Surrogate-model predictions

{"formula": "YF3", "sg": "Pnma", "case": "interstitial Br diffusion, orthorhombic, charge +3", "xc": "estimated r2SCAN", "energy barrier for diffusion (excluding formation) [eV]": 1.6}
{"formula": "beta-Ga2O3", "sg": "C2/m", "case": "As on O's site next to Li on Ga's site", "xc": "ML-predicted HSE06", "complex binding energy, As_O(+1) + Li_Ga(-2) → As_O–Li_Ga(-1) [eV]": 1.5}
{"formula": "zircon-type ZrSiO4", "case": "Ba substituting for Si in the first coordination shell of substitutional Mo on the Si site", "xc": "surrogate HSE06", "binding energy (positive if they attract) (Ba_Si(-2) + Mo_Si(+1) → Ba_Si–Mo_Si(-1)) [eV]": 0.8}
{"formula": "α-quartz SiO2", "sg": "P3221", "case": "complex of phosphorus in place of one oxygen atom and interstitial sodium", "xc": "ML-predicted HSE06", "energy lowering upon pairing, P_O(+2) + Na_i(+1) → P_O–Na_i(+3) [eV]": -0.99}
{"formula": "o-HfO2", "sg": "Pca21", "case": "first-neighbour pair formed by F at a site normally held by O and the Be-on-Hf substitution", "xc": "estimated HSE06", "binding energy (positive if they attract) (Be_Hf(-2) + F_O(+1) → Be_Hf–F_O(-1)) [eV]": 1.09}
{"formula": "ZnSe", "case": "Mn_i in the +1 charge state, zinc-blende", "xc": "ML-r2SCAN", "long-range migration barrier [eV]": 0.46}
{"formula": "GaP (gallium(III) phosphide)", "case": "Cd replacing Ga complexed with the vanadium interstitial", "xc": "ML-predicted HSE06", "binding energy (positive if they attract) (between neutral defects) [eV]": 2.3}
{"formula": "ceria (CeO2)", "case": "nearest-neighbor pair of substitutional Nb on the Ce sublattice and Na at a Ce site", "xc": "ML-predicted HSE06", "energy released by the reaction Na_Ce(-3) + Nb_Ce(+1) → Na_Ce–Nb_Ce(-2) [eV]": 0.82}
{"formula": "silicon", "case": "interstitial K next to interstitial Mn", "xc": "ML-estimated HSE06", "binding energy with pair and constituents neutral [eV]": 0.39}
{"formula": "4H-SiC", "sg": "P63mc", "case": "S replacing a Si atom beside a N atom occupying a C site", "xc": "ML-estimated HSE06", "remark": "shallow levels aren't counted", "transition level above valence band (+2/+1) [eV]": 0.96}
{"formula": "α-Al2O3", "case": "Sc-on-Al substitution next to the Zn_Al substitutional defect", "xc": "ML-HSE06", "energy gain upon Sc_Al(0) + Zn_Al(-1) → Sc_Al–Zn_Al(-1) [eV]": 0.11}
{"formula": "rutile SnO2", "case": "Fe_Sn + V_Sn complex, q = -4", "xc": "surrogate r2SCAN", "rate-limiting migration barrier [eV]": 2.44}
{"formula": "rhombohedral perovskite LaAlO3", "case": "Ca on La's site next to Cl on O's site", "xc": "ML-predicted HSE06", "remark": "shallow levels aren't counted", "ε(+2/+1) above the valence band maximum [eV]": 0.14}
{"formula": "bixbyite Sc2O3", "case": "first-neighbour pair formed by a single Zr atom replacing Sc and Be at a site normally held by Sc", "xc": "estimated HSE06", "remark": "shallow levels aren't counted", "CBM-referenced depth of ε(+1/0) [eV]": 4.88}
{"formula": "hexagonal La2O3", "sg": "P-3m1", "case": "Mo in place of one La atom next to interstitial H", "xc": "estimated HSE06", "energy released by the reaction Mo_La(0) + H_i(-1) → Mo_La–H_i(-1) [eV]": 0.5}
{"formula": "anatase TiO2", "case": "Nb_Ti-Mn_i pair", "xc": "surrogate HSE06", "fixed-charge binding energy for Nb_Ti(+1) + Mn_i(+4) → Nb_Ti–Mn_i(+5) [eV]": -0.32}
{"formula": "Ti", "case": "H substituting Ti and migrating via a Ti vacancy, hcp", "xc": "surrogate r2SCAN", "diffusion barrier [eV]": 0.89}
{"formula": "CaF2", "sg": "Fm-3m", "case": "Ti at a Ca site paired with a Ca_i interstitial", "xc": "surrogate HSE06", "remark": "shallow levels aren't counted", "E(+3/+2) − E_VBM [eV]": 5.16}
{"formula": "monoclinic ZrO2", "case": "V_Zr-Na_i pair", "xc": "estimated HSE06", "remark": "shallow levels aren't counted", "+1/-1 level relative to the VBM [eV]": 1.57}
{"formula": "hafnon, HfSiO4", "case": "complex of Sn substituting for Si and a single Zn atom replacing Hf at nearest-neighbour separation", "xc": "ML-HSE06", "binding energy (positive if they attract) (between neutral defects) [eV]": 0.58}
{"formula": "C-type Y2O3", "case": "interstitial Fe atom immediately neighbouring Mg at a site normally held by Y", "xc": "ML-estimated HSE06", "remark": "shallow levels aren't counted", "transition level below conduction band (+3/+2) [eV]": 5.55}
{"formula": "sinoite (Si2N2O)", "case": "tellurium replacing an oxygen atom paired with interstitial hydrogen", "xc": "estimated HSE06", "pair binding energy for a Fermi level at mid-gap [eV]": 0.72}
{"formula": "zinc-blende BAs", "case": "complex of N on the As sublattice and La at a site normally held by B at nearest-neighbour separation", "xc": "ML-predicted HSE06", "binding energy for La_B(0) + N_As(-1) → La_B–N_As(-1) [eV]": 1.49}
{"formula": "cubic In2O3", "case": "Ba on In's site next to Mo on In's site", "xc": "ML-predicted HSE06", "binding energy, neutral complex from neutral partners [eV]": 2.49}